Estimated by a model fitted to DFT

- cubic vanadium nitride (100) grown on hexagonal SrP(10-10): ML-r2SCAN+rVV10 (remark: this method failed a lab check: work of separation) work of separation (WoS) 1.17 J/m^2
- cubic scandium dodecaboride (110) grown on CsCl-type HoMg(110): ML-r2SCAN+rVV10 work of separation (WoS) 3.9 J/m^2
- Pm-3m TmIn3(100) on P6/mmm La10Si8O3(10-10): ML-r2SCAN+rVV10 work of separation (WoS) 1.79 J/m^2
- tetragonal Bi2OS2(001) grown on rhombohedral cadmium cyanamide (01-12): ML-r2SCAN+rVV10 work of separation (WoS) 0.42 J/m^2
- orthorhombic yttrium monosilicide (001) grown on orthorhombic Cu3Sn(100): ML-r2SCAN+rVV10 work of separation (WoS) 1.96 J/m^2
- tetragonal cobalt distannide (110) grown on cubic ScPt(110): ML-r2SCAN+rVV10 work of separation (WoS) 2.26 J/m^2
- CoAl(110) on TaB(101) (CrB structure): ML-r2SCAN+rVV10 (remark: this method has passed no lab check, and failed one on pairs that react) interfacial cleavage energy 3.86 J/m^2
- orthorhombic palladium monosilicide (111) grown on orthorhombic silver(III) oxide (110): ML-r2SCAN+rVV10 (remark: this method failed a lab check: work of separation) work of separation (WoS) 5.27 J/m^2